Estimated by a model fitted to DFT

Task: estimate the ML-HSE06 result for Sr on Hf's site next to interstitial Fe in HfZrO4 in Pc (an ordered alloy).
Answer: binding energy ((Sr_Hf–Fe_i)⁻³ from Sr_Hf⁻² + Fe_i⁻¹, > 0 is attractive) 0.17 eV

Task: estimate the estimated HSE06 result for the S_O–Hf_In complex in bixbyite diindium trioxide in No. 206.
Answer: binding energy (neutral pair from neutral constituents, > 0 is attractive) -0.27 eV

Q: What does estimated HSE06 give for the Mn_i–Mn_Ga complex in wurtzite gallium mononitride in No. 186?
A: The binding energy (p-type limit, EF = Ev, > 0 is attractive) is -0.41 eV.

Task: estimate the surrogate HSE06 result for the Hf_Al–Ba_Al complex in α-aluminum(III) oxide in No. 167.
Answer: binding energy (n-type limit, EF = Ec, > 0 is attractive) 0.12 eV

Task: estimate the surrogate HSE06 result for the N_O–Ba_Ge complex in α-quartz germanium(IV) oxide in No. 152.
Answer: binding energy (neutral pair from neutral constituents, > 0 is attractive) 2.3 eV

Task: estimate the estimated HSE06 result for La on Hf's site next to W on Hf's site in HfO2 in Pca21.
Answer: binding energy ((La_Hf–W_Hf)⁺¹ from La_Hf⁻¹ + W_Hf⁺², > 0 is attractive) 0.6 eV

Task: estimate the ML-predicted HSE06 result for S on O's site next to a vacancy of Ti in anatase TiO2 in I41/amd.
Answer: binding energy ((S_O–Vac_Ti)⁺⁶ from S_O⁺⁶ + Vac_Ti⁰, > 0 is attractive) 3.88 eV

Task: estimate the surrogate HSE06 result for the O_Si–As_Si complex in alpha-quartz silicon(IV) oxide.
Answer: binding energy ((As_Si–O_Si)⁻² from As_Si⁻¹ + O_Si⁻¹, > 0 is attractive) 0.99 eV